Learned estimates of DFT results (not calculations).

Calculations on cadmium selenide (0001) covered by niobium-germanium with ML-DFT (r2SCAN) yield an interfacial energy of 0.3 J/m2.

With ML-DFT (r2SCAN), we obtain for gallium nitride (10-10) covered by IrGe an interfacial energy of 1.6 J/m2.

With ML-DFT (r2SCAN), we obtain for Cd₂SeTe(110) covered by VNi₂Ga an interfacial energy of 0.8 J/m2.

Calculations on AlGaAs₂(110) covered by niobium nitride with ML-DFT (r2SCAN) yield an interfacial energy of 0.5 J/m2.

With ML-DFT (r2SCAN), we obtain for 4H-SiC(0001) covered by gadolinium an interfacial energy of 0.6 J/m2.

With ML-DFT (r2SCAN), we obtain for zinc oxide (0001) covered by trichromium silicide an interfacial energy of 1.0 J/m2.

With ML-DFT (r2SCAN), we obtain for PdSb on ZnO(000-1) an interfacial energy of 1.2 J/m2.

Calculations on diamond(001) covered by Sc₃FeC₄ with ML-DFT (r2SCAN) yield an interfacial energy of 3.2 J/m2.

Calculations on α-Ga₂O₃(11-20) covered by ruthenium diboride with ML-DFT (r2SCAN) yield an interfacial energy of 0.1 J/m2.

With ML-DFT (r2SCAN), we obtain for TiNi2Ga on In2AsP(001) an interfacial energy of 0.4 J/m2.

Calculations on c-BN(001) covered by Yb₃Si₅ with ML-DFT (r2SCAN) yield an interfacial energy of 3.7 J/m2.

Calculations on In₂AsP(001) covered by WIr₃ with ML-DFT (r2SCAN) yield an interfacial energy of 1.2 J/m2.

With ML-DFT (r2SCAN), we obtain for diamond(001) covered by Hf₂Ni an interfacial energy of 2.8 J/m2.

Calculations on aluminum nitride (000-1) covered by yttrium monosulfide with ML-DFT (r2SCAN) yield an interfacial energy of 1.3 J/m2.

With ML-DFT (r2SCAN), we obtain for Nb3Sn on β-Ga2O3(100) an interfacial energy of -0.1 J/m2.

Calculations on zinc selenide (001) covered by tungsten with ML-DFT (r2SCAN) yield an interfacial energy of 2.2 J/m2.

Calculations on 6H-SiC(000-1) covered by Sc₃Si₅ with ML-DFT (r2SCAN) yield an interfacial energy of 1.3 J/m2.

Calculations on zinc telluride (110) covered by Ni₅Ga₃ with ML-DFT (r2SCAN) yield an interfacial energy of 1.2 J/m2.

With ML-DFT (r2SCAN), we obtain for Ti3Ir on InAlAs2(110) an interfacial energy of 0.3 J/m2.

Calculations on O-terminated diamond(111) covered by tin with ML-DFT (r2SCAN) yield an interfacial energy of -2.4 J/m2.

With ML-DFT (r2SCAN), we obtain for zinc telluride (001) covered by Pd₃Sn an interfacial energy of 0.8 J/m2.

With ML-DFT (r2SCAN), we obtain for AlGaN₂(0001) covered by ErAu₂ an interfacial energy of 1.1 J/m2.

With ML-DFT (r2SCAN), we obtain for aluminum arsenide (001) covered by Ir₂Si an interfacial energy of 0.8 J/m2.

With ML-DFT (r2SCAN), we obtain for InGaP₂(001) covered by molybdenum an interfacial energy of 0.7 J/m2.

With ML-DFT (r2SCAN), we obtain for germanium(111) covered by WIr an interfacial energy of 1.0 J/m2.

Calculations on gallium nitride (000-1) covered by RhBi with ML-DFT (r2SCAN) yield an interfacial energy of 1.7 J/m2.

With ML-DFT (r2SCAN), we obtain for silicon(111) covered by CaBi₂ an interfacial energy of 0.3 J/m2.

With ML-DFT (r2SCAN), we obtain for diamond(110) covered by LaRh₃ an interfacial energy of 4.0 J/m2.

Calculations on AlGaSb₂(110) covered by zirconium nitride with ML-DFT (r2SCAN) yield an interfacial energy of 1.4 J/m2.

Calculations on Cd on BeTe(001) with ML-DFT (r2SCAN) yield an interfacial energy of 0.2 J/m2.

With ML-DFT (r2SCAN), we obtain for 4H-SiC(0001) covered by ScCu₂Ga an interfacial energy of 1.2 J/m2.

With ML-DFT (r2SCAN), we obtain for H-terminated diamond(001) covered by nickel arsenide an interfacial energy of 1.1 J/m2.